Machine-learning estimates, not calculations

Crystal, Space group, Case, Functional, Remark, Result
ZnSe, F-43m, "interstitial ruthenium diffusion, zinc-blende, charge +3", ML-estimated r2SCAN, -, migration barrier 1.23 eV
4H-SiC, P63mc, 1NN complex of a single Te atom replacing Si with the C interstitial, ML-HSE06, -, "complex binding energy, Te_Si(0) + C_i(-1) → Te_Si–C_i(-1) 1.89 eV"
SiGe, -, "mobile interstitial Se with charge 0, ordered zinc-blende", ML-predicted r2SCAN, -, rate-limiting migration barrier 1.51 eV
"In0.5Ga0.5As, with In and Ga in alternate (001) planes (the real alloy is mostly random)", -, "interstitial W atoms, q = +1", ML-predicted HSE06, -, migration enthalpy 0.86 eV
bulk hexagonal BN, -, Hf on B's site next to W on B's site, ML-estimated HSE06, shallow levels aren't counted, transition level above valence band (-1/-2) 5.41 eV
zinc-blende GaAs, -, interstitial Fe next to interstitial H, estimated HSE06, -, binding energy of the +1 complex 0.43 eV
bixbyite In2O3, -, Ca at an In site next to a V_O vacancy, surrogate HSE06, -, binding energy (positive if they attract) (Ca_In(0) + v_O(+2) → Ca_In–v_O(+2)) 0.47 eV
2H-WSe2, -, one Fe atom in place of a host W atom immediately neighbouring the Hf-on-W substitution, ML-HSE06, -, charge-conserving binding energy for Fe_W(0) + Hf_W(-1) → Fe_W–Hf_W(-1) 0.15 eV